ML WSi₂N₄ in contact with gold (111)
functional: ML-r2SCAN+rVV10
unrelaxed work of separation W_sep: 0.49 J/m^2

ML bismuth oxychloride in contact with CuZn (110)
functional: ML-r2SCAN+rVV10
unrelaxed work of separation W_sep: 0.29 J/m^2

monolayer SnSe on Y(0001)
functional: ML-r2SCAN+rVV10
unrelaxed work of separation W_sep: 3.91 J/m^2

ML antimony telluride in contact with hafnium nitride (100)
functional: ML-r2SCAN+rVV10
unrelaxed work of separation W_sep: 1.57 J/m^2

ML zirconium diselenide in contact with copper (110)
functional: ML-r2SCAN+rVV10
unrelaxed work of separation W_sep: 1.13 J/m^2

ML platinum diselenide in contact with titanium nitride (100)
functional: ML-r2SCAN+rVV10
unrelaxed work of separation W_sep: 1.02 J/m^2

ML tin diselenide in contact with copper (111)
functional: ML-r2SCAN+rVV10
unrelaxed work of separation W_sep: 1.80 J/m^2

monolayer ZrS3 on PdBi2
functional: ML-r2SCAN+rVV10
unrelaxed work of separation W_sep: 0.36 J/m^2

monolayer InSe on HfTe2
functional: ML-r2SCAN+rVV10
unrelaxed work of separation W_sep: 0.26 J/m^2

ML antimonene in contact with copper (111)
functional: ML-r2SCAN+rVV10
unrelaxed work of separation W_sep: 1.23 J/m^2

ML germanium selenide in contact with graphite
functional: ML-r2SCAN+rVV10
unrelaxed work of separation W_sep: 0.37 J/m^2

ML α-In₂Se₃ (tetrahedral indium down) in contact with titanium disulfide
functional: ML-r2SCAN+rVV10
unrelaxed work of separation W_sep: 0.24 J/m^2